Estimates for ideal, clean interfaces

We ran ML-estimated r²SCAN+rVV10 on the K2PtCl4(001) [P4/mmm]/BP(100) [F-43m] interface and found that its work of separation per unit area is 0.3 J m-2.

When A15 Cr<sub>3</sub>Si(111) covered by hexagonal La(0001) is calculated with ML-estimated r²SCAN+rVV10, the work of separation per unit area is 3.4 J m-2.

We ran ML-estimated r²SCAN+rVV10 on bcc Cr(110) covered by cubic Pd<sub>16</sub>S<sub>7</sub>(110) and found that its work of separation per unit area is 3.9 J m-2.

When monoclinic Ca<sub>3</sub>V<sub>2</sub>O<sub>8</sub>(201) covered by orthorhombic NiGe(011) is calculated with ML-estimated r²SCAN+rVV10 (remark: this method failed a lab check: work of separation), the work of separation per unit area is 0.8 J m-2.

We ran ML-estimated r²SCAN+rVV10 on Fm-3m K2O(110) on F-43m CdTe(100) and found that its work of separation per unit area is 0.8 J m-2.

We ran ML-estimated r²SCAN+rVV10 on tetragonal NbAs(001) covered by bct In(101) and found that its work of separation per unit area is 2.9 J m-2.

When TiSi<sub>2</sub>(111) (Fddd) covered by tetragonal FePt(101) is calculated with ML-estimated r²SCAN+rVV10, the work of separation per unit area is 3.2 J m-2.

We ran ML-estimated r²SCAN+rVV10 on hexagonal MoSe<sub>2</sub>(0001) covered by tetragonal KrF<sub>2</sub>(101) and found that its work of separation per unit area is 0.3 J m-2.

When the Pd(001)/TiAl-terminated Ti<sub>3</sub>AlC(001) (antiperovskite type) interface is calculated with ML-estimated r²SCAN+rVV10 (remark: this method has passed no lab check, and failed one on pairs that react), the interface separation energy is 4.5 J m-2.

When tetragonal Mo<sub>2</sub>B(211) covered by body-centered cubic K(110) is calculated with ML-estimated r²SCAN+rVV10, the work of separation per unit area is 1.1 J m-2.

We ran ML-estimated r²SCAN+rVV10 on rhombohedral MoB<sub>2</sub>(10-14) covered by cubic NdB<sub>6</sub>(111) and found that its work of separation per unit area is 2.3 J m-2.

We ran ML-estimated r²SCAN+rVV10 on tetragonal Cu<sub>2</sub>ZnSiTe<sub>4</sub>(110) covered by B32 LiGa(110) (remark: this method failed a lab check: work of separation) and found that its work of separation per unit area is 1 J m-2.

We ran ML-estimated r²SCAN+rVV10 on body-centered cubic Li(110) covered by tetragonal Nb<sub>5</sub>Ge<sub>3</sub>(211) and found that its work of separation per unit area is 2 J m-2.

We ran ML-estimated r²SCAN+rVV10 on cubic LaRh<sub>2</sub>(100) covered by hexagonal YB<sub>2</sub>(11-20) and found that its work of separation per unit area is 3.1 J m-2.

We ran ML-estimated r²SCAN+rVV10 on D88 Ti<sub>5</sub>Si<sub>3</sub>(10-10) covered by cubic AuZn(100) and found that its work of separation per unit area is 3.5 J m-2.

We ran ML-estimated r²SCAN+rVV10 on Pm-3m NiAl(110) on I-42d AgGaSe2(101) (remark: this method failed a lab check: work of separation) and found that its work of separation per unit area is 1.4 J m-2.

When Cmcm CrB(111) on I4/mmm Pt2Si(101) is calculated with ML-estimated r²SCAN+rVV10, the work of separation per unit area is 2.9 J m-2.

We ran ML-estimated r²SCAN+rVV10 on I4/mmm Hf3Te2(001) on I41/amd Mo2N(101) and found that its work of separation per unit area is 1.8 J m-2.

We ran ML-estimated r²SCAN+rVV10 on NaCl-type ThSe(100) covered by L12-ordered CuAu<sub>3</sub>(111) and found that its work of separation per unit area is 2.1 J m-2.

When hexagonal TaB<sub>2</sub>(10-11) covered by hexagonal MnAs(10-10) is calculated with ML-estimated r²SCAN+rVV10, the work of separation per unit area is 1.6 J m-2.

When Pnma ZrGe(110) on I-42d CuGaSe2(110) is calculated with ML-estimated r²SCAN+rVV10 (remark: this method failed a lab check: work of separation), the work of separation per unit area is 1.3 J m-2.

When Pnma IrSi(101) on Cmcm ZrGe2(021) is calculated with ML-estimated r²SCAN+rVV10, the work of separation per unit area is 2.2 J m-2.

When cubic Li<sub>2</sub>Se(111) covered by cubic C(100) is calculated with ML-estimated r²SCAN+rVV10, the work of separation per unit area is 0.7 J m-2.

When monoclinic In<sub>2</sub>Ge<sub>2</sub>O<sub>7</sub>(110) covered by cubic Ge(100) is calculated with ML-estimated r²SCAN+rVV10, the work of separation per unit area is 1.3 J m-2.

We ran ML-estimated r²SCAN+rVV10 on cubic RbI(110) covered by cubic Pd<sub>16</sub>S<sub>7</sub>(110) (remark: this method failed a lab check: work of separation) and found that its work of separation per unit area is 0.8 J m-2.

We ran ML-estimated r²SCAN+rVV10 on hexagonal TaSi<sub>2</sub>(10-10) covered by cubic YB<sub>12</sub>(110) and found that its work of separation per unit area is 3.6 J m-2.

When cubic CdF<sub>2</sub>(110) covered by body-centered cubic Na(110) is calculated with ML-estimated r²SCAN+rVV10 (remark: this method failed a lab check: work of separation), the work of separation per unit area is 1.6 J m-2.

When WC-type ZrTe(10-11) covered by orthorhombic NiGe(001) is calculated with ML-estimated r²SCAN+rVV10, the work of separation per unit area is 2.3 J m-2.

We ran ML-estimated r²SCAN+rVV10 on cubic CsPbF<sub>3</sub>(100) covered by hexagonal YSF(0001) and found that its work of separation per unit area is 0.7 J m-2.

When hexagonal NbB<sub>2</sub>(10-11) covered by hexagonal NiAs(10-11) is calculated with ML-estimated r²SCAN+rVV10, the work of separation per unit area is 2.5 J m-2.

We ran ML-estimated r²SCAN+rVV10 on Pmmn RuB2(110) on Fd-3m NdPt2(110) and found that its work of separation per unit area is 3.6 J m-2.

When cubic V<sub>3</sub>Sb(100) covered by monoclinic NbAs<sub>2</sub>(20-1) is calculated with ML-estimated r²SCAN+rVV10, the work of separation per unit area is 3 J m-2.